Estimated by a model fitted to DFT

According to ML-estimated r2SCAN+rVV10, I4/mmm Cs$_{2}$HgO$_{2}$(001) deposited on F$\bar{4}$3m BP(100) has a W$_{sep}$ of 0.5 J m-2.
At the ML-estimated r2SCAN+rVV10 level, F$\bar{4}$3m CuI(111)B deposited on Fddd RuGa$_{2}$(001) shows a W$_{sep}$ of 0.7 J m-2.
According to ML-estimated r2SCAN+rVV10, Im$\bar{3}$m W(100) deposited on P4/mmm PdHg(110) has a W$_{sep}$ of 3.3 J m-2.
At the ML-estimated r2SCAN+rVV10 level, Cmcm FeAl$_{6}$(001) deposited on P6$_{3}$/mmc GaS(0001) (remark: this method failed a lab check: work of separation) shows a W$_{sep}$ of 0.5 J m-2.
According to ML-estimated r2SCAN+rVV10, P2$_{1}$/c Pd$_{7}$Se$_{2}$(10$\bar{1}$) deposited on Pnma SrCO$_{3}$(101) (remark: this method failed a lab check: work of separation) has a W$_{sep}$ of 0.8 J m-2.
At the ML-estimated r2SCAN+rVV10 level, I4/m Ti$_{4}$O$_{5}$(001) deposited on Cmcm InBr(010) (remark: this method failed a lab check: work of separation) shows a W$_{sep}$ of 0.7 J m-2.
At the ML-estimated r2SCAN+rVV10 level, Pbam Ru$_{5}$Si$_{3}$(100) deposited on P6$_{3}$/mmc BaAgSb(10$\bar{1}$2) (remark: this method failed a lab check: work of separation) shows a W$_{sep}$ of 2.1 J m-2.
According to ML-estimated r2SCAN+rVV10, P6$_{2}$22 NbGe$_{2}$(0001) deposited on P$\bar{3}$m1 CaMg$_{2}$As$_{2}$(0001) (remark: this method failed a lab check: work of separation) has a W$_{sep}$ of 1.2 J m-2.
According to ML-estimated r2SCAN+rVV10, P6$_{3}$/mmc Co(10$\bar{1}$0) deposited on P2$_{1}$/m Zn$_{3}$Mo$_{2}$O$_{9}$(001) (remark: this method failed a lab check: work of separation) has a W$_{sep}$ of 1.3 J m-2.
According to ML-estimated r2SCAN+rVV10, I$\bar{4}$ Zr$_{3}$Te(110) deposited on Fd$\bar{3}$m Si(100) (remark: this method failed a lab check: work of separation) has a W$_{sep}$ of 4.1 J m-2.
At the ML-estimated r2SCAN+rVV10 level, Fd$\bar{3}$m HfW$_{2}$(100) deposited on I4/mmm NbPd$_{3}$(001) shows a W$_{sep}$ of 5.4 J m-2.
At the ML-estimated r2SCAN+rVV10 level, Cmce CoGe$_{2}$(201) deposited on P2$_{1}$/m HfSe$_{3}$(101) (remark: this method failed a lab check: work of separation) shows a W$_{sep}$ of 0.8 J m-2.
At the ML-estimated r2SCAN+rVV10 level, R$\bar{3}$m RbSmO$_{2}$(10$\bar{1}$4) deposited on P6$_{3}$/mmc MnTe(10$\bar{1}$2) shows a W$_{sep}$ of 0.6 J m-2.
At the ML-estimated r2SCAN+rVV10 level, P6/mmm BaAg$_{5}$(0001) deposited on Pm$\bar{3}$m FeNi$_{3}$(111) shows a W$_{sep}$ of 2.5 J m-2.
According to ML-estimated r2SCAN+rVV10, I4$_{1}$/amd Sn(101) deposited on R$\bar{3}$m RbTmS$_{2}$(0001) (remark: this method failed a lab check: work of separation) has a W$_{sep}$ of 0.3 J m-2.
According to ML-estimated r2SCAN+rVV10, R$\bar{3}$c Cr$_{2}$O$_{3}$(01$\bar{1}$2) deposited on I4$_{1}$/amd ScPO$_{4}$(110) has a W$_{sep}$ of 1 J m-2.
At the ML-estimated r2SCAN+rVV10 level, Al(111) on B-ended MoB2(0001) (rhombohedral MoB2 structure) (remark: this method has passed no lab check, and failed one on pairs that react) shows a W$_{sep}$ of 2.5 J m-2.
At the ML-estimated r2SCAN+rVV10 level, Zr(0001) on PdCoO2(01−12) (delafossite structure) (remark: this method has passed no lab check, and failed one on pairs that react) shows a W$_{sep}$ of 4.2 J m-2.
According to ML-estimated r2SCAN+rVV10, Fm$\bar{3}$m AgCl(110) deposited on P6$_{3}$/mmc LaSeF(10$\bar{1}$0) has a W$_{sep}$ of 0.7 J m-2.
At the ML-estimated r2SCAN+rVV10 level, Pmn2$_{1}$ Cu$_{2}$MgSiS$_{4}$(010) deposited on P6$_{3}$mc MgTe(10$\bar{1}$0) shows a W$_{sep}$ of 0.4 J m-2.
According to ML-estimated r2SCAN+rVV10, P2$_{1}$/m Nb$_{2}$Se$_{3}$(10$\bar{1}$) deposited on P$\bar{4}$m2 AlInAs$_{2}$(112) [zincblende (110)] (remark: this method failed a lab check: work of separation) has a W$_{sep}$ of 0.3 J m-2.
At the ML-estimated r2SCAN+rVV10 level, I41/amd TiO2(112) on Pm-3m CsPbBr3(100) shows a W$_{sep}$ of 0.4 J m-2.
At the ML-estimated r2SCAN+rVV10 level, P6$_{3}$/mmc Lu(10$\bar{1}$1) deposited on F$\bar{4}$3m AlSb(110) (remark: this method failed a lab check: work of separation) shows a W$_{sep}$ of 2.1 J m-2.
At the ML-estimated r2SCAN+rVV10 level, Fm$\bar{3}$m AcH$_{2}$(111) deposited on R$\bar{3}$ BiI$_{3}$(01$\bar{1}$2) (remark: this method failed a lab check: work of separation) shows a W$_{sep}$ of 1.5 J m-2.